# Approximate values from a learned model for materials that may not exist

We ran ML-r2SCAN+rVV10 on K2NaUTe4 [P2/m, #10] and found that its plasma energy is 1.19 eV. When Sr2Ca2Zn6Ag5Pd5 [Ibam, #72] is calculated with ML-r2SCAN, the plasma energy is 4.36 eV. When Ca10Mg3In4NiAu [C2] is calculated with ML-r2SCAN, the plasma energy is 2.40 eV. When La3Mg2PdIr2Zn [Amm2, #38] is calculated with ML-r2SCAN, the plasma energy is 3.01 eV. We ran ML-r2SCAN on Pd7InSb2P2 [I-42m, #121] and found that its plasma energy is 4.09 eV. We ran ML-r2SCAN on Er3Pd2Ge4 [C2/m, #12] and found that its plasma energy is 3.16 eV. When Mg6P5 [R-3c, #167] is calculated with ML-r2SCAN+rVV10, the plasma energy is 2.14 eV. When Zr2Zn2AgSn2Bi7 [P1, #1] is calculated with ML-r2SCAN+rVV10, the plasma energy is 3.03 eV.